Estimated by a model fitted to DFT

[estimated r2SCAN+rVV10] YGe3 (010) [Cmcm] deposited on Ba2PdF6 (100) [Cmce] (remark: this method failed a lab check: work of separation): work of separation = 2.51 J/m²
[estimated r2SCAN+rVV10] Zr2Ni (101) [I4/mcm] deposited on Co (0001) [P63/mmc]: work of separation = 3.99 J/m²
[estimated r2SCAN+rVV10] I4/mmm In(101) on Pca21 HfO2(100) (remark: this method failed a lab check: work of separation): work of separation = 0.54 J/m²
[estimated r2SCAN+rVV10] HfSe2 (0001) [P-3m1] deposited on BaAgP (0001) [P63/mmc]: work of separation = 0.61 J/m²
[estimated r2SCAN+rVV10] Cs (100) [Im-3m] deposited on VN (100) [Fm-3m]: work of separation = 0.59 J/m²
[estimated r2SCAN+rVV10] ZnS (111)A [F-43m] deposited on BaMg2As2 (0001) [P-3m1]: work of separation = 0.74 J/m²
[estimated r2SCAN+rVV10] TaN (100) [Fm-3m] deposited on CdZnTe2 (001) [P-4m2] [zincblende (100)] (remark: this method failed a lab check: work of separation): work of separation = 1.14 J/m²
[estimated r2SCAN+rVV10] Ti2GaC (0001) [P63/mmc] deposited on InSb (111)A [F-43m] (remark: this method failed a lab check: work of separation): work of separation = 3.07 J/m²
[estimated r2SCAN+rVV10] TaN (100) [Fm-3m] deposited on MoP2 (010) [Cmc21]: work of separation = 1.87 J/m²
[estimated r2SCAN+rVV10] ScPt3 (110) [Pm-3m] deposited on GdScO3 (001) [Pnma] (remark: this method failed a lab check: work of separation): work of separation = 2.34 J/m²
[estimated r2SCAN+rVV10] Pd4Se (110) [P-421c] deposited on Co2Si (101) [Pnma]: work of separation = 4.07 J/m²
[estimated r2SCAN+rVV10] NiAl (110) [Pm-3m] deposited on BaB2Se6 (001) [Cmce] (remark: this method failed a lab check: work of separation): work of separation = 0.65 J/m²